Machine-learning estimates, not calculations

crystal & symmetry & system & method & remark & result \\
\hline
cubic BAs & F-43m & P on B's site next to interstitial Co & surrogate hybrid DFT (HSE06) & - & pairing energy ($\mathrm{P_{B}}^{+1}$ + $\mathrm{Co_{i}}^{+1}$ ⇌ ($\mathrm{P_{B}}$–$\mathrm{Co_{i}}$)$^{+2}$, > 0 is attractive) -0.39 eV \\
β-Si3N4 & P63/m & Fe on Si's site next to interstitial Cr & ML-estimated hybrid DFT (HSE06) & - & pairing energy (E$_{F}$ = E$_{v}$ + E$_{g}$/2, > 0 is attractive) 1.87 eV \\
BN & F-43m & Cr migration by the interstitial mechanism, zinc-blende, charge +1 & surrogate DFT (r2SCAN) & - & migration barrier 1.99 eV \\
zinc-blende ZnS & F-43m & O on S's site next to interstitial Fe & ML-estimated hybrid DFT (HSE06) & shallow levels aren't counted & trap level E$_{t}$ − E$_{v}$ (+2/+1) 0.91 eV \\